Estimates, from a fitted model

For each compound: ML-estimated θ_D [kelvin]; ML-estimated atomic volume [Å³]; ML-estimated formation enthalpy [eV/atom]; ML-estimated T_m [kelvins]
GeSb [Fm-3m] is 230 24.1 0.00 680
K2Tb2Zn6GeAs8 is 250 22.9 -0.62 1400
CaCdAg is 210 24.4 -0.30 900
TaTiNbO [Im-3m] is 350 14.19 -1.33 2100
MgAl is 410 19.65 -0.03 880
BaGa9Co2 is 310 17.83 -0.33 1000
SrRuAs is 260 22.6 -0.73 1600
Na0.12Li0.48NiO2 [P6_3/mmc] is 430 9.72 -1.33 1400